Estimated by a model fitted to DFT

| Formula | Space group | Case | Functional | Remark | Result |
|---|---|---|---|---|---|
| zinc-blende gallium phosphide | - | diffusion of the C_P-v_P complex, +2 charge state | surrogate r²SCAN | - | migration barrier 2.43 eV |
| wurtzite AlN | P63mc | Y on Al's site next to Zn on Al's site | ML-HSE | shallow levels aren't counted | transition level above valence band (+1/0) 0.19 eV |
| zincite (zinc oxide) | - | iodine on the oxygen site neighboring gallium on the zinc site | ML-estimated HSE | - | binding energy (positive if they attract) (Fermi level at the conduction band's bottom) -0.68 eV |
| HfO2 | Pca21 | interstitial Be next to interstitial Cr | ML-predicted HSE | - | binding energy (positive if they attract) (Fermi level at mid-gap) -0.17 eV |
| 2H-WSe2 | P63/mmc | Ag on W's site next to O on Se's site | ML-estimated HSE | - | binding energy (positive if they attract) (between neutral defects) 0.54 eV |
| 4H-SiC | P63mc | Ge on C's site next to interstitial Be | ML-estimated HSE | - | binding energy (positive if they attract) (Ge_C(0) + Be_i(0) → Ge_C–Be_i(0)) 0.31 eV |
| ordered Hf₀.₅Zr₀.₅O₂ | Pc | silicon on the hafnium site neighboring fluorine on the oxygen site, ordered alloy | estimated HSE | - | binding energy (positive if they attract) (F_O(+1) + Si_Hf(-2) → F_O–Si_Hf(-1)) 0.69 eV |
| zinc-blende Si₀.₅Ge₀.₅ | - | hydrogen in an interstitial position neighboring vanadium on the silicon site, ordered alloy | estimated HSE | - | binding energy (positive if they attract) (Fermi level at the conduction band's bottom) 0.05 eV |
| beta-gallium oxide | - | sulfur on the oxygen site neighboring molybdenum on the gallium site | estimated HSE | - | binding energy (positive if they attract) (Fermi level at mid-gap) -0.03 eV |
| zinc-blende gallium antimonide | - | migration of the platinum interstitial, neutral | ML-estimated HSE | - | migration barrier 0.51 eV |
| bixbyite In2O3 | Ia-3 | Mo on In's site next to interstitial N | ML-estimated HSE | shallow levels aren't counted | transition level above valence band (+2/+1) 2.07 eV |
| θ-alumina | C2/m | missing aluminum atom neighboring iodine on the oxygen site | ML-predicted HSE | shallow levels aren't counted | transition level above valence band (+1/0) 1.38 eV |